Estimated by a model fitted to DFT

Q: What does surrogate HSE06 give for a Na interstitial beside substitutional C on the O sublattice in monoclinic HfO2 (remark: shallow levels aren't counted)?
A: The +7/+5 thermodynamic level below the CBM is 3.88 eV.

Task: estimate the estimated HSE06 result for C on O's site next to interstitial vanadium (V, which isn't a vacancy) in alpha-Al2O3 in R-3c (remark: shallow levels aren't counted).
Answer: (+1/0) CTL above the VBM 4.33 eV